## ZnS1−xTex (x = 0.375)/GaAs1−xPx (x = 0.125) heterostructure on GaAs(001)
ML-HSE06 + spin-orbit coupling results
remark: this method failed a lab check
valence band offset ΔE_v (positive if lower in GaAs0.875P0.125): -0.4 eV

## C4H8Br10O4 (P21/c)
ML-DFT-HSE06 results
estimated E_g: 2.9 eV

## FeOsTe4 (P2/m), at 300 K
ML-DFT-r2SCAN results
isotopically pure lattice thermal conductivity: 22 W m⁻¹ K⁻¹

## monoclinic MnSeO4·H2O (C2/c, #15)
ML-DFT-HSE06 results
clamped-ion dielectric permittivity ε(∞): 2.7

## a-(In₂O₃)₀.₂₃₅(HfO₂)₀.₃₃₃(ZnO)₀.₂₉₆(SnO₂)₀.₁₃₆
ML-r²SCAN+rVV10 results
remark: a learned potential made the glass
dens.: 7.4 g/cc

## tetragonal Ba4 Sb1 Sn1 (I4mm, #107)
ML-r²SCAN+rVV10 results
ω_p: 1.4 eV

## tetragonal In1 Ir1 O6 Ti1(100) surface (P42nm, #102)
ML-r²SCAN+rVV10 results
surface energy σ: 1.5 J m-2

## K2SrPu3O12 (P-1)
ML-DFT-r2SCAN results
valence-band hole effective mass: 14 mₑ